# Approximate values from a learned model for materials that may not exist (not first-principles results)

ML-r2SCAN+rVV10 with HSE06 band edges run on P63/mmc Na3Sb(0001) on Fm-3m PbF2(110), fit 2 finished: valence offset (film less substrate) = 3.84 eV
ML-r2SCAN+rVV10 with HSE06 band edges run on Fe(110)/CaWO4(001) interface finished: electron barrier = 1.30 eV